- Cu2SiTe3 (Cc), H at an interstitial site: ML-DD-RSH-CAM (remark: further charges may be stable) (0/−) defect level below the bottom of the conduction band 0.79 eV
- V2Ni3S8 (Pbam), Ni vacancy: ML-HSE06 (remark: further charges may be stable) (0/−) defect level below the bottom of the conduction band 0.52 eV
- Hg2GeSiP4 (I-4), Hg vacancy: ML-r2SCAN+rVV10 with HSE06 band edges (remark: further charges may be stable) (0/−) defect level below the bottom of the conduction band 1.27 eV
- CuAlSnSe4 (I-4), Cu vacancy: ML-DD-RSH-CAM (remark: further charges may be stable) (0/−) defect level below the bottom of the conduction band 1.66 eV
- CuIn3P2S2 (P-4m2), Si on P's site: ML-DD-RSH-CAM (remark: further charges may be stable) (0/−) defect level below the bottom of the conduction band 0.94 eV
- Cu3NbSe2S2 (Cmm2), As substituting for S: ML-HSE06 (remark: further charges may be stable) (0/−) defect level below the bottom of the conduction band 1.53 eV
- Cu2Ga2Se3S (C2), N on S's site: ML-r2SCAN with HSE06 band edges (remark: further charges may be stable) (0/−) defect level below the bottom of the conduction band 1.42 eV
- C16H12K2O6 (P2_1/c), N substituting for O: ML-r2SCAN+rVV10 with HSE06 band edges (remark: further charges may be stable) (0/−) defect level below the bottom of the conduction band 1.89 eV
- Sr2TiO4 (Pnma), interstitial O: ML-HSE06 (remark: further charges may be stable) (0/−) defect level below the bottom of the conduction band 2.88 eV
- Ca(AsF6)2 (P1), F vacancy: ML-DD-RSH-CAM (remark: further charges may be stable) (0/−) defect level below the bottom of the conduction band 3.90 eV
- SrSc2TiS6 (P212121), Ti vacancy: ML-HSE06 (remark: further charges may be stable) (0/−) defect level below the bottom of the conduction band 0.99 eV
- Rb2Cd28S22O7 (P-43m), O on Cd's site: ML-r2SCAN with HSE06 band edges (remark: further charges may be stable) (0/−) defect level below the bottom of the conduction band 0.31 eV
- ordered Cd0.5Zn0.5Se (Pmn2_1), Li substituting for Zn: ML-DD-RSH-CAM (remark: further charges may be stable) (0/−) defect level below the bottom of the conduction band 1.90 eV
- ZnSiP2 (I-42d), Li substituting for Zn: ML-r2SCAN with HSE06 band edges (remark: further charges may be stable) (0/−) defect level below the bottom of the conduction band 1.94 eV
- AgAlTeSe (I2_12_12_1), Mg substituting for Al: ML-HSE06 (remark: further charges may be stable) (0/−) defect level below the bottom of the conduction band 1.95 eV
- Cs2Ni3S4 (P63/mmc), N on S's site: ML-r2SCAN+rVV10 with HSE06 band edges (remark: further charges may be stable) (0/−) defect level below the bottom of the conduction band 0.87 eV
- RuSi (P213), P on Si's site: ML-DD-RSH-CAM (remark: further charges may be stable) (0/−) defect level below the bottom of the conduction band 0.06 eV
- Si3ZrO8 (P4_2/mmc), Nb substituting for Si: ML-HSE06 (remark: further charges may be stable) (0/−) defect level below the bottom of the conduction band 1.04 eV
- ZnIn2SnP4 (I-42m), Si substituting for P: ML-DD-RSH-CAM (remark: further charges may be stable) (0/−) defect level below the bottom of the conduction band 1.30 eV
- SbBi3Se6 (P2_1/m), N substituting for Se: ML-r2SCAN+rVV10 with HSE06 band edges (remark: further charges may be stable) (0/−) defect level below the bottom of the conduction band 1.15 eV
- Ag2Ga2Se3S (C2), Be substituting for Ga: ML-HSE06 (remark: further charges may be stable) (0/−) defect level below the bottom of the conduction band 1.63 eV
- KPt2S3 (R-3m), P on S's site: ML-DD-RSH-CAM (remark: further charges may be stable) (0/−) defect level below the bottom of the conduction band 0.98 eV
- KCa(NH2)3 (P2_1/c), Nd substituting for H: ML-r2SCAN with HSE06 band edges (remark: further charges may be stable; 4f levels left out) (0/−) defect level below the bottom of the conduction band 0.31 eV
- InBBr3O6 (Cc), B on the In site: ML-DD-RSH-CAM (remark: further charges may be stable) (0/−) defect level below the bottom of the conduction band 0.49 eV
- Sr3P4 (Fdd2), Ge substituting for P: ML-HSE06 (remark: further charges may be stable) (0/−) defect level below the bottom of the conduction band 0.69 eV
- Na3Tm2InSe6 (C2/m), Mg substituting for In: ML-r2SCAN+rVV10 with HSE06 band edges (remark: further charges may be stable; 4f levels left out) (0/−) defect level below the bottom of the conduction band 1.97 eV
- MgBe2Se3 (Fdd2), Mg on Se's site: ML-r2SCAN with HSE06 band edges (remark: further charges may be stable) (0/−) defect level below the bottom of the conduction band 0.63 eV
- ZnAlSbTe (R3m), Fe substituting for Zn: ML-HSE06 (remark: further charges may be stable) (0/−) defect level below the bottom of the conduction band 0.74 eV
- Cs2FeO4 (Pnma), Ba substituting for Cs: ML-r2SCAN with HSE06 band edges (remark: further charges may be stable) (0/−) defect level below the bottom of the conduction band 0.06 eV
- Ba2Sn (Pnma), Al substituting for Sn: ML-r2SCAN with HSE06 band edges (remark: further charges may be stable) (0/−) defect level below the bottom of the conduction band 0.05 eV
- Cu2HfS2Se (C2/m), Cu vacancy: ML-r2SCAN with HSE06 band edges (remark: further charges may be stable) (0/−) defect level below the bottom of the conduction band 1.57 eV
- SrCa(CO3)2 (Pmc2_1), Pt substituting for O: ML-r2SCAN with HSE06 band edges (remark: further charges may be stable) (0/−) defect level below the bottom of the conduction band 2.73 eV